Estimated by a model fitted to DFT

{"formula": "Ir(110) (Fm-3m) with a MoN(10-10) (P63mc) overlayer", "xc": "ML-predicted r2SCAN+rVV10", "work of separation [J/m²]": 4.6}
{"formula": "FeAs2(010) (Pnnm) with a BaTiO3(010) (Amm2) overlayer", "xc": "ML-predicted r2SCAN+rVV10", "work of separation [J/m²]": 0.5}
{"formula": "Fm-3m Cu(100) on Pm-3m Ti3InN(110)", "xc": "ML-predicted r2SCAN+rVV10", "work of separation [J/m²]": 3.4}
{"formula": "Nb3Te(110) (Pm-3n) with a Hf5Te4(100) (I4/m) overlayer", "xc": "ML-predicted r2SCAN+rVV10", "work of separation [J/m²]": 2.6}
{"formula": "CdO(100) (Fm-3m) with a Ba4As2O(001) (I4/mmm) overlayer", "xc": "ML-predicted r2SCAN+rVV10", "work of separation [J/m²]": 0.9}
{"formula": "I4/mmm Sr4P2O(001) on C2/m Ga2O3(100)", "xc": "ML-predicted r2SCAN+rVV10", "work of separation [J/m²]": 0.9}
{"formula": "MoSi2(101) (I4/mmm) with a SrSn(001) (Cmcm) overlayer", "xc": "ML-predicted r2SCAN+rVV10", "work of separation [J/m²]": 1.6}
{"formula": "Fdd2 Au2O3(110) on F-43m AlP(110)", "xc": "ML-predicted r2SCAN+rVV10", "work of separation [J/m²]": 3.9}
{"formula": "NiSb2(010) (Pnnm) with a Ru2Si(001) (Pnma) overlayer", "xc": "ML-predicted r2SCAN+rVV10", "work of separation [J/m²]": 2.9}
{"formula": "ScPd3(110) (Pm-3m) with a WC(10-10) (P-6m2) overlayer", "xc": "ML-predicted r2SCAN+rVV10", "work of separation [J/m²]": 3.6}
{"formula": "Mg3NF3(100) (Pm-3m) with a Sr2In2O5(100) (Ima2) overlayer", "xc": "ML-predicted r2SCAN+rVV10", "work of separation [J/m²]": 1.4}
{"formula": "P63/mmc Pt2B(0001) on I-42d SiO2(001)", "xc": "ML-predicted r2SCAN+rVV10", "remark": "this method failed a lab check: work of separation", "work of separation [J/m²]": 1.5}
{"formula": "CaGa4O7(20-1) (C2/c) with a Bi2Te3(0001) (R-3m) overlayer", "xc": "ML-predicted r2SCAN+rVV10", "work of separation [J/m²]": 0.3}
{"formula": "ScPd3(100) (Pm-3m) with a ZrB2(0001) (P6/mmm) overlayer", "xc": "ML-predicted r2SCAN+rVV10", "work of separation [J/m²]": 4.8}
{"formula": "La2Zr2O7(110) (Fd-3m) with a Pt3Si(10-1) (C2/m) overlayer", "xc": "ML-predicted r2SCAN+rVV10", "remark": "this method failed a lab check: work of separation", "work of separation [J/m²]": 1.4}
{"formula": "Zn2SnO4(010) (Imma) [spinel (110)] with a WC(10-10) (P-6m2) overlayer", "xc": "ML-predicted r2SCAN+rVV10", "remark": "this method failed a lab check: work of separation", "work of separation [J/m²]": 2.3}
{"formula": "Fm-3m TbTe(100) on I4/mmm CaO2(001)", "xc": "ML-predicted r2SCAN+rVV10", "remark": "this method failed a lab check: work of separation", "work of separation [J/m²]": 2.6}
{"formula": "Os(0001) on a Mo2N(101) substrate", "xc": "ML-predicted r2SCAN+rVV10", "remark": "this method has passed no lab check, and failed one on pairs that react", "work of separation [J/m²]": 4.5}
{"formula": "Ta(110) on a VN(001) substrate", "xc": "ML-predicted r2SCAN+rVV10", "remark": "this method has passed no lab check, and failed one on pairs that react", "work of separation [J/m²]": 3.3}
{"formula": "TiAl(101) on a NaTaO3(120) substrate", "xc": "ML-predicted r2SCAN+rVV10", "remark": "this method failed a lab check: a work of adhesion's change between two substrates", "work of separation [J/m²]": 1.6}
{"formula": "BaTiO3(210) (P4mm) with an Ir3Ge7(110) (Im-3m) overlayer", "xc": "ML-predicted r2SCAN+rVV10", "remark": "this method failed a lab check: work of separation", "work of separation [J/m²]": 1.2}
{"formula": "Pnma BaH2(100) on Cmcm AgCuS(100)", "xc": "ML-predicted r2SCAN+rVV10", "work of separation [J/m²]": 1}
{"formula": "AgMg(110) on S-ended Ti2SC(0001) (211 MAX structure)", "xc": "ML-predicted r2SCAN+rVV10", "remark": "this method has passed no lab check, and failed one on pairs that react", "work of separation [J/m²]": 1.8}
{"formula": "Au(111) (Fm-3m) with a TiAlN2(001) (P4/mmm) [rock salt (100)] overlayer", "xc": "ML-predicted r2SCAN+rVV10", "work of separation [J/m²]": 2.1}
{"formula": "Mo2N(100) (I41/amd) with a ThP(100) (Fm-3m) overlayer", "xc": "ML-predicted r2SCAN+rVV10", "work of separation [J/m²]": 2.4}
{"formula": "TaRu(110) (P4/mmm) with a Ta4N5(100) (I4/m) overlayer", "xc": "ML-predicted r2SCAN+rVV10", "work of separation [J/m²]": 3.9}
{"formula": "AlB2(10-11) (P6/mmm) with a TiB2(10-11) (P6/mmm) overlayer", "xc": "ML-predicted r2SCAN+rVV10", "work of separation [J/m²]": 5}
{"formula": "Cu(110) (Fm-3m) with a NdZn(111) (Pm-3m) overlayer", "xc": "ML-predicted r2SCAN+rVV10", "work of separation [J/m²]": 2.8}
{"formula": "C(110) (Fd-3m) with a CaWO4(001) (I41/a) overlayer", "xc": "ML-predicted r2SCAN+rVV10", "work of separation [J/m²]": 1.3}
{"formula": "PdF4(010) (Fdd2) with an Os(10-11) (P63/mmc) overlayer", "xc": "ML-predicted r2SCAN+rVV10", "remark": "this method failed a lab check: work of separation", "work of separation [J/m²]": 4.3}
{"formula": "Ni2B(101) (I4/mcm) with a Gd2BiO2(001) (I4/mmm) overlayer", "xc": "ML-predicted r2SCAN+rVV10", "work of separation [J/m²]": 2.8}
{"formula": "Fe2B(101) (I4/mcm) with an Ir(110) (Fm-3m) overlayer", "xc": "ML-predicted r2SCAN+rVV10", "work of separation [J/m²]": 4.7}